Within ML-r²SCAN+rVV10 with HSE06 band edges, the Bi(01-12)/single-layer Sb2Te3 contact (remark: this method failed a lab check) is found to have an electron barrier of -0.2 eV. Within ML-r²SCAN+rVV10, Ir(001) on N-ended MoN(11−20) (δ-MoN structure) (remark: this method failed a lab check) is found to have a work of separation of 3.1 J/m². Within ML-r²SCAN+rVV10, Y2SiTe [#189] is found to have an estimated band gap of 0.0 eV. Within ML-r²SCAN+rVV10, tetragonal TiAl(110) deposited on HfO2(100) (Pca21) (remark: this method failed a lab check) is found to have a work of separation of 2.1 J/m². Within ML-r2SCAN, Rb3ReO5 [#113] is found to have a static dielectric constant of 8. Ca5Ag2BiPd24Pt12 [Pmma] was studied in ML-r2SCAN, where its formation energy equals -0.3 eV per atom. Mg21HgAs14P2 [#164] was studied in ML-r2SCAN, where its hole mass equals 0.7 m_e. Within an ML model of a dielectric-dependent hybrid + SOC, the Ba0.5Pb0.5Hf0.75Ti0.25O3/KTaO3 interface, (001) orientation, at the in-plane lattice constant of PbZr0.25Hf0.75O3 (remark: this method failed a lab check) is found to have a hole barrier from the first layer into the second of 0.4 eV. Within ML-r2SCAN, a neutral sulfur vacancy (V_{S}) in CdZn2S3 [#36] (S-rich) is found to have a formation energy of 3.3 eV. Within ML-r²SCAN with hybrid band edges, amorphous Hf0.6Al0.4O1.8 on Ge (remark: a learned potential made the glass; this method failed a lab check) is found to have an electron barrier of 2.9 eV. Rb3Sr2UO6 [#12] (temperature: 300) was studied in ML-r2SCAN, where its mean lattice thermal conductivity with one isotope of each element at 300 K by the Boltzmann equation in r2SCAN equals 3 W/(m K). Within ML-r²SCAN+rVV10, the Y(10-10)/single-layer MoSSe (S side down) contact is found to have a unrelaxed work of separation of 3.0 J/m². Within ML-r2SCAN, a (11-22)-oriented HfAgZn14 surface [#191] is found to have a work function of 4.3 eV. amorphous SiO2 covered by Ru3Os was studied in ML-r2SCAN (remark: a learned potential made the glass), where its unrelaxed work of separation equals 0.9 J/m². amorphous Al0.44Mg0.34La0.16Si0.06Ox was studied in ML-HSE06 (remark: a learned potential made the glass), where its estimated gap with tail states equals 5.1 eV. Within ML-r²SCAN+rVV10, Fm-3m Pt(100) on P3121 AlPO4(0001) (remark: this method failed a lab check) is found to have a work of separation of 1.4 J/m².